Estimated by a model fitted to DFT

{"compound": "fcc Cu(100)/cubic CuI(110) junction", "method": "ML-r2SCAN+rVV10", "remark": "this method failed a lab check: work of separation", "interfacial work of separation [J/m²]": 1.13}
{"compound": "P63/mmc Nb2AlC(10-10) on C2/m NbAs2(001)", "method": "ML-r2SCAN+rVV10", "interfacial work of separation [J/m²]": 2.32}
{"compound": "Pb(111)/NiSi2(111) (fluorite structure) interface", "method": "ML-r2SCAN+rVV10", "remark": "this method has passed no lab check, and failed one on pairs that react", "interfacial work of separation [J/m²]": 1.25}
{"compound": "TiSi2(010) [Cmcm]/orthorhombic Ag3PSe4(110) junction", "method": "ML-r2SCAN+rVV10", "remark": "this method failed a lab check: work of separation", "interfacial work of separation [J/m²]": 1.7}
{"compound": "tetragonal CuInS2(110)/palmierite-type Sr3V2O8(01-12) junction", "method": "ML-r2SCAN+rVV10", "interfacial work of separation [J/m²]": 1}
{"compound": "fcc Au(111)/hexagonal MnAs(10-10) junction", "method": "ML-r2SCAN+rVV10", "interfacial work of separation [J/m²]": 1.49}
{"compound": "orthorhombic HfSi(001)/trigonal AgScSe2(10-10) junction", "method": "ML-r2SCAN+rVV10", "remark": "this method failed a lab check: work of separation", "interfacial work of separation [J/m²]": 1.54}
{"compound": "Fm-3m Mg2Si(110) on I-42m Cu2HgGeS4(110)", "method": "ML-r2SCAN+rVV10", "interfacial work of separation [J/m²]": 1.44}